Throughout this document, values are a machine-learned model's estimates of what the named functional would produce, not calculations or measurements. Some random noise has been added.

Note on Sr(001)/rock salt-type ZrC(001) with 12.5 S atoms per square nanometre between film and substrate (remark: not checked against measurements): impurity-modified work of separation with ML-r2SCAN is 0.08 J/m2.
Here the relaxed separation energy per unit area for Sc(0001)/TiSi-ended Mn5Si3-type Ti5Si3(0001) with 1/3 ML of F between film and substrate (remark: not checked against measurements) is given by ML-r2SCAN as 2.05 J/m².
[ML-HSE06] The pairwise binding energy for SiGe containing a single Sn atom replacing Ge and a single Cr interstitial as nearest neighbours (remark: all defects neutral) is about 0.2 eV.
Going by ML-r2SCAN, the minimum segregation energy (interface minus semiconductor interior, at the most favourable site) for Ga substituting for Si at the Si(111) face beneath a layer of Hf5Si3 (remark: an idealized interface) should be -0.60 eV.
